Machine-learning estimates, not calculations

According to surrogate HSE06, Ti at an Al site paired with a Na_i interstitial in wurtzite AlN (remark: shallow levels aren't counted) has a transition level above valence band (+2/+1) of 2.83 eV.

According to estimated HSE06, Mg substituting for Be as a nearest neighbour of Be on the O sublattice in wurtzite BeO (space group P63mc) (remark: shallow levels aren't counted) has a -3/-4 level relative to the VBM of 8.5 eV.

At the ML-predicted HSE06 level, Ti on Ga's site next to a vacancy of Ga in InGaZnO4 (space group P2/m) (an ordered alloy) (remark: shallow levels aren't counted) shows a location of ε(+1/-1) above the valence band edge of 1.28 eV.

At the ML-predicted HSE06 level, the first-neighbour pair formed by Be substituting for Zr and interstitial Ni in monoclinic ZrO2 (remark: shallow levels aren't counted) shows a ε(0/-1) above the valence band maximum of 2.79 eV.

According to ML-predicted HSE06, a complex of Hf on the Si site and a S atom occupying an O site in quartz (SiO2) (space group P3221) (remark: shallow levels aren't counted) has a ε(0/-2) referenced to the valence band edge of 7.26 eV.

At the surrogate HSE06 level, the Se-on-Si substitution as a nearest neighbour of Pd substituting for Si in c-Si (remark: shallow levels aren't counted) shows a +2/+1 level, VBM-referenced of 0.26 eV.

According to ML-estimated HSE06, substitutional C on the In site as a nearest neighbour of a single S atom replacing P in ZB InP (remark: shallow levels aren't counted) has a location of ε(+2/0) above the valence band edge of 0.68 eV.

According to ML-estimated HSE06, the Cu interstitial immediately neighbouring one Ge atom in place of a host La atom in A-type La2O3 (remark: shallow levels aren't counted) has a -2/-3 ionization level above the VBM of 4.91 eV.

At the surrogate HSE06 level, Be on Al's site next to F on O's site in alpha-Al2O3 (space group R-3c) (remark: shallow levels aren't counted) shows a thermodynamic charge transition level (0/-2) from the valence band of 7.96 eV.

At the ML-estimated HSE06 level, Lu replacing a Hf atom paired with a vacancy on the Hf site in monoclinic HfO2 (remark: shallow levels aren't counted) shows a thermodynamic charge transition level (-3/-5) from the valence band of 2.39 eV.

At the ML-predicted HSE06 level, a copper interstitial beside a niobium atom occupying a carbon site in 3C-SiC (remark: shallow levels aren't counted) shows a +2/0 charge-state transition energy above the VBM of 1.64 eV.

According to ML-estimated HSE06, interstitial cobalt paired with interstitial fluorine in bixbyite In2O3 (remark: shallow levels aren't counted) has a +2/+1 level relative to the VBM of 0.94 eV.

At the ML-predicted HSE06 level, a complex of O on the C site and interstitial C in C (space group Fd-3m) (remark: shallow levels aren't counted) shows a transition level for -1/-2 relative to the VBM of 5.13 eV.

According to ML-HSE06, a complex of the C_N substitutional defect and Mg on the B sublattice at nearest-neighbour separation in cubic BN (remark: shallow levels aren't counted) has a transition level above valence band (0/-1) of 1.66 eV.

According to ML-predicted HSE06, a complex of a single S atom replacing As and the C interstitial at nearest-neighbour separation in ZB GaAs (remark: shallow levels aren't counted) has a position of the 0/-1 level above the VBM of 1.17 eV.

According to ML-estimated HSE06, I at an As site beside a Ga_As substitution in zinc-blende AlAs (remark: shallow levels aren't counted) has a thermodynamic charge transition level (+2/+1) from the valence band of 0.27 eV.

At the surrogate HSE06 level, C substituting for O adjacent to the H_i defect in rutile SnO2 (space group P42/mnm) (remark: shallow levels aren't counted) shows a ε(+5/+3) − E_V of 0.97 eV.

At the estimated HSE06 level, the nearest-neighbour configuration of Sn occupying one Ti site and the Al-on-Ti substitution in rutile (TiO2) (remark: shallow levels aren't counted) shows a +1/-1 charge-state transition energy above the VBM of 0.36 eV.

According to estimated HSE06, arsenic on the tungsten site paired with molybdenum in place of one tungsten atom in bulk 2H-WSe2 (remark: shallow levels aren't counted) has a ε(+1/0) − E_V of 0.08 eV.

According to ML-predicted HSE06, the first-neighbour pair formed by an extra F atom between lattice sites and C at an interstitial site in wurtzite ZnO (remark: shallow levels aren't counted) has a +1/0 ionization level above the VBM of 1.82 eV.

According to surrogate HSE06, a complex of a vacant Zr site and an extra, interstitial O atom in Hf0.5Zr0.5O2 in hafnia's polar orthorhombic form, with Hf and Zr in alternate (001) planes (remark: shallow levels aren't counted) has an energy of the -4/-6 transition above the valence band top of 3.02 eV.

At the ML-HSE06 level, a nearest-neighbor pair of Ga in place of one N atom and Ca at a Si site in orthorhombic Si2N2O (remark: shallow levels aren't counted) shows a ε(+1/0) − E_V of 2.39 eV.

At the estimated HSE06 level, C at an interstitial site directly beside the N interstitial in Ge-I (remark: shallow levels aren't counted) shows a +1/0 thermodynamic level (from VBM) of 0.14 eV.

According to surrogate HSE06, B on Sc's site next to N on O's site in bixbyite Sc2O3 (remark: shallow levels aren't counted) has a ε(-1/-3) − E_V of 5.55 eV.

According to estimated HSE06, the nearest-neighbour configuration of the Cu interstitial and Mn at an interstitial site in wurtzite GaN (remark: shallow levels aren't counted) has a transition level above valence band (+1/0) of 2.9 eV.

According to estimated HSE06, a complex of boron substituting for zinc and a Cl_i interstitial in zinc-blende ZnS (space group F-43m) (remark: shallow levels aren't counted) has a transition level above valence band (+1/0) of 0.72 eV.